Machine-learning estimates (not calculations):

With ML-r²SCAN+rVV10 with HSE06 band edges, we obtain for Ga(001) [Cmce]/MgPSe$_{3}$(0001) [R$\bar{3}$] (remark: this method failed a lab check) an n-type SBH of 0.88 eV.
With ML-r²SCAN+rVV10 with HSE06 band edges, we obtain for Cmcm ZrSi(010) on I41/amd TiO2(101) (remark: this method failed a lab check) an n-type SBH of 0.17 eV.
Calculations on Pt$_{3}$Ge(101) [I4/mcm]/ZrO$_{2}$(100) [P4$_{2}$/nmc], coincidence cell 2 with ML-r²SCAN+rVV10 with HSE06 band edges (remark: this method failed a lab check) yield an n-type SBH of 2.46 eV.
Calculations on Ni$_{2}$Si(001) [Pnma]/Na$_{2}$Se(111) [Fm$\bar{3}$m] with ML-r²SCAN+rVV10 with HSE06 band edges (remark: this method failed a lab check) yield an n-type SBH of 0.76 eV.
Calculations on P63/mmc La(0001) on I-42d CuInSe2(110) with ML-r²SCAN+rVV10 with HSE06 band edges (remark: this method failed a lab check) yield an n-type SBH of -0.23 eV.
Calculations on TiSi$_{2}$(001) [Fddd]/SrS(100) [Fm$\bar{3}$m] with ML-r²SCAN+rVV10 with HSE06 band edges (remark: this method failed a lab check) yield an n-type SBH of 0.76 eV.
Calculations on I41md NbAs(101) on F-43m GaN(100) with ML-r²SCAN+rVV10 with HSE06 band edges (remark: this method failed a lab check) yield an n-type SBH of 0.85 eV.
Calculations on CuSe$_{2}$(010) [Pnnm]/ThO$_{2}$(111) [Fm$\bar{3}$m] with ML-r²SCAN+rVV10 with HSE06 band edges (remark: this method failed a lab check) yield an n-type SBH of 4.26 eV.
With ML-r²SCAN+rVV10 with HSE06 band edges, we obtain for Fm-3m ScAs(100) on C2/m Lu2Si2O7(110) (remark: this method failed a lab check) an n-type SBH of 2.19 eV.
With ML-r²SCAN+rVV10 with HSE06 band edges, we obtain for Pt$_{2}$Si(101) [I4/mmm]/Li$_{3}$Sb(110) [Fm$\bar{3}$m] (remark: this method failed a lab check) an n-type SBH of 0.70 eV.
With ML-r²SCAN+rVV10 with HSE06 band edges, we obtain for PrPt$_{2}$(110) [Fd$\bar{3}$m]/SnO(001) [P4/nmm] (remark: this method failed a lab check; 4f levels left out) an n-type SBH of -0.08 eV.
With ML-r²SCAN+rVV10 with HSE06 band edges, we obtain for NbAs$_{2}$(20$\bar{1}$) [C2/m]/MgBr$_{2}$(0001) [P$\bar{3}$m1] (remark: this method failed a lab check) an n-type SBH of 2.53 eV.
Calculations on YSi$_{2}$(101) [I4$_{1}$/amd]/K$_{2}$PtS$_{2}$(001) [Immm] with ML-r²SCAN+rVV10 with HSE06 band edges (remark: this method failed a lab check) yield an n-type SBH of 0.55 eV.
Calculations on Pnma HfSi(210) on C2/c LiTa3O8(010) with ML-r²SCAN+rVV10 with HSE06 band edges (remark: this method failed a lab check) yield an n-type SBH of 0.51 eV.
Calculations on R32 Ni3S2(10-11) on Pnma Ca2SiO4(100) with ML-r²SCAN+rVV10 with HSE06 band edges (remark: this method failed a lab check) yield an n-type SBH of 3.26 eV.
With ML-r²SCAN+rVV10 with HSE06 band edges, we obtain for Pm-3m LaB6(111) on P63/mmc Li3P(0001) (remark: this method failed a lab check) an n-type SBH of 0.18 eV.
Calculations on W(100) [Im$\bar{3}$m]/SrY$_{2}$O$_{4}$(001) [Pnma] with ML-r²SCAN+rVV10 with HSE06 band edges (remark: this method failed a lab check) yield an n-type SBH of 1.16 eV.
Calculations on Fd-3m SrPd2(110) on P-3c1 Mg4Ta2O9(0001) with ML-r²SCAN+rVV10 with HSE06 band edges (remark: this method failed a lab check) yield an n-type SBH of 1.08 eV.
With ML-r²SCAN+rVV10 with HSE06 band edges, we obtain for ZrIr$_{3}$(100) [Pm$\bar{3}$m]/HfZrO$_{4}$(10$\bar{2}$) [P2$_{1}$] [ferroelectric hafnia (210)] (remark: this method failed a lab check) an n-type SBH of 1.91 eV.
With ML-r²SCAN+rVV10 with HSE06 band edges, we obtain for P-3m1 NiTe2(0001) on Fm-3m NaCl(100), fit 2 (remark: this method failed a lab check) an n-type SBH of 3.71 eV.
With ML-r²SCAN+rVV10 with HSE06 band edges, we obtain for Cu(111) [Fm$\bar{3}$m]/SrSnO$_{3}$(010) [Pnma] (remark: this method failed a lab check) an n-type SBH of 0.83 eV.
With ML-r²SCAN+rVV10 with HSE06 band edges, we obtain for Nb(110) [Im$\bar{3}$m]/As$_{2}$SO$_{6}$(001) [P2$_{1}$2$_{1}$2] (remark: this method failed a lab check) an n-type SBH of 3.00 eV.
Calculations on RhSi(111) [P2$_{1}$3]/GaAs(111)B [F$\bar{4}$3m] with ML-r²SCAN+rVV10 with HSE06 band edges (remark: this method failed a lab check) yield an n-type SBH of 0.88 eV.
With ML-r²SCAN+rVV10 with HSE06 band edges, we obtain for P-6m2 TaN(10-11) on R-3m B6P(0001), fit 3 (remark: this method failed a lab check) an n-type SBH of 1.16 eV.
Calculations on Fm-3m ErSb(100) on C2/m Zn2V2O7(111) with ML-r²SCAN+rVV10 with HSE06 band edges (remark: this method failed a lab check; 4f levels left out) yield an n-type SBH of 0.31 eV.
Calculations on Fe$_{3}$Al$_{2}$Si$_{4}$(010) [Cmcm]/GeAsSe(001) [Pnna] with ML-r²SCAN+rVV10 with HSE06 band edges (remark: this method failed a lab check) yield an n-type SBH of 1.14 eV.
Calculations on P6422 TaSi2(10-10) on R-3m Ba3P2O8(0001), fit 2 with ML-r²SCAN+rVV10 with HSE06 band edges (remark: this method failed a lab check) yield an n-type SBH of 2.28 eV.
Calculations on PdSi(011) [Pnma]/SrZrO$_{3}$(100) [Pm$\bar{3}$m] with ML-r²SCAN+rVV10 with HSE06 band edges (remark: this method failed a lab check) yield an n-type SBH of 1.24 eV.
With ML-r²SCAN+rVV10 with HSE06 band edges, we obtain for Nb$_{5}$Si$_{3}$(110) [I4/mcm]/SrTe(100) [Fm$\bar{3}$m] (remark: this method failed a lab check) an n-type SBH of 0.28 eV.
Calculations on Cmcm Y3Ge4(001) on I-4 ZnIn2Se4(001) with ML-r²SCAN+rVV10 with HSE06 band edges (remark: this method failed a lab check) yield an n-type SBH of 0.37 eV.
Calculations on Fm-3m ZrN(100) on Pnnm CaBr2(100) with ML-r²SCAN+rVV10 with HSE06 band edges (remark: this method failed a lab check) yield an n-type SBH of 1.00 eV.
With ML-r²SCAN+rVV10 with HSE06 band edges, we obtain for Fm-3m Ir(110) on Fm-3m NaI(100) (remark: this method failed a lab check) an n-type SBH of 1.83 eV.